Bi2Ag2TeSeCl4 (P2_1, #4) / ML-r2SCAN shifted to the HSE06 gap with spin–orbit coupling / long-wavelength Δn 0.262
Ru24Ga5 (I-43m) / ML-r²SCAN (remark: probably metallic, and in good metals electrons carry most of the heat) / minimum lattice thermal conductivity 1.23 W m⁻¹ K⁻¹